Machine-learning estimates for real and hypothetical materials:

1. tetragonal ordered CdSn0.5Si0.5As2 (I-4), Ga substitutional on Si: an ML model of the study of a defect (r2SCAN+rVV10, against HSE06's band edges) (remark: further charges may be stable) defect's formation energy in mid-gap, under the growth that favours it 0.3 eV
2. Si3N4 (P31c), interstitial Li, in the growth that favours it most: ML-r2SCAN with HSE06 band edges (remark: further charges may be stable) formation energy with Fermi level in mid gap 0.8 eV
3. Al2Te5 (C2/m), F on Te's site, in the growth that favours it most: ML-r2SCAN+rVV10 with HSE06 band edges (remark: further charges may be stable) formation energy with Fermi level in mid gap 1.3 eV
4. MgTi6O13 (P-1), Al on Ti's site: an ML model of the study of a defect (r2SCAN, against HSE06's band edges) (remark: further charges may be stable) defect's formation energy in mid-gap, under the growth that favours it 0.6 eV
5. BaCa3Ge2 (Pmc21), Al on Ge's site, in the growth that favours it most: ML-r2SCAN with HSE06 band edges (remark: further charges may be stable) formation energy with Fermi level in mid gap 0.6 eV
6. monoclinic ordered AgAlSe1.5S0.5 (C2), Pd substitutional on Ag, in the growth that favours it most: ML-r2SCAN with HSE06 band edges (remark: further charges may be stable) formation energy with Fermi level in mid gap 1.1 eV
7. cubic strontium sulfide (SrS) (Fm-3m), Li substitutional on Sr, in the growth that favours it most: ML-r2SCAN+rVV10 with HSE06 band edges (remark: further charges may be stable) formation energy with Fermi level in mid gap 0.5 eV
8. rhombohedral HgK2Rb2Sb2 (R-3m), K-on-Hg antisite defect, in the growth that favours it most: ML-r2SCAN with HSE06 band edges (remark: further charges may be stable) formation energy with Fermi level in mid gap 0.8 eV
9. CdTe (F-43m), interstitial H: an ML model of the study of a defect (r2SCAN, against HSE06's band edges) (remark: further charges may be stable) defect's formation energy in mid-gap, under the growth that favours it 1.9 eV
10. orthorhombic zirconia (ZrO2) (Pbca), N substitutional on O, in the growth that favours it most: ML-r2SCAN with HSE06 band edges (remark: further charges may be stable) formation energy with Fermi level in mid gap 1.6 eV
11. hexagonal Cd3LaAs3 (P63/mmc), La-on-Cd antisite defect, in the growth that favours it most: ML-r2SCAN+rVV10 with HSE06 band edges (remark: further charges may be stable) formation energy with Fermi level in mid gap 1.5 eV
12. Al5C3N (P63/mmc), interstitial H, in the growth that favours it most: ML-r2SCAN with HSE06 band edges (remark: further charges may be stable) formation energy with Fermi level in mid gap 1.2 eV
13. Mg4Te3S (Pmn21), I on Te's site, in the growth that favours it most: ML-r2SCAN+rVV10 with HSE06 band edges (remark: further charges may be stable) formation energy with Fermi level in mid gap -0.1 eV
14. LaGaO3 (R-3c), Fe on Ga's site, in the growth that favours it most: ML-r2SCAN with HSE06 band edges (remark: further charges may be stable) formation energy with Fermi level in mid gap 0.1 eV
15. orthorhombic Be2SiS4 (Pnma), native Si interstitial, in the growth that favours it most: ML-r2SCAN with HSE06 band edges (remark: further charges may be stable) formation energy with Fermi level in mid gap 4.0 eV
16. CdZnSi2P4 (I-4), N on P's site: an ML model of the study of a defect (r2SCAN, against HSE06's band edges) (remark: further charges may be stable) defect's formation energy in mid-gap, under the growth that favours it 1.7 eV
17. tetragonal ordered In0.5Al0.5P (P-4m2), Gd substitutional on In, in the growth that favours it most: ML-r2SCAN with HSE06 band edges (remark: further charges may be stable) formation energy with Fermi level in mid gap 1.8 eV
18. orthorhombic Ga5As3S3 (Pmm2), H at an interstitial site, in the growth that favours it most: ML-r2SCAN with HSE06 band edges (remark: further charges may be stable) formation energy with Fermi level in mid gap 0.9 eV
19. orthorhombic Ca2CdO3 (Fddd), C at an interstitial site: an ML model of the study of a defect (r2SCAN, against HSE06's band edges) (remark: further charges may be stable) defect's formation energy in mid-gap, under the growth that favours it 4.2 eV
20. MgSe2 (Pa-3), N on Se's site, in the growth that favours it most: ML-r2SCAN with HSE06 band edges (remark: further charges may be stable) formation energy with Fermi level in mid gap 3.2 eV
21. monoclinic SnCdCu2OSe3 (Cm), Ga at an interstitial site, in the growth that favours it most: ML-r2SCAN+rVV10 with HSE06 band edges (remark: further charges may be stable) formation energy with Fermi level in mid gap 2.6 eV
22. stannite SnBeCu2S4, Sb substitutional on Sn, in the growth that favours it most: ML-r2SCAN with HSE06 band edges (remark: further charges may be stable) formation energy with Fermi level in mid gap 1.0 eV
23. monoclinic zirconium molybdate (ZrMo2O8) (C2/m), Au substitutional on O, in the growth that favours it most: ML-r2SCAN+rVV10 with HSE06 band edges (remark: further charges may be stable) formation energy with Fermi level in mid gap 1.9 eV
24. Cu2ZnGeTe3S (Cm), interstitial H: an ML model of the study of a defect (r2SCAN+rVV10, against HSE06's band edges) (remark: further charges may be stable) defect's formation energy in mid-gap, under the growth that favours it 1.7 eV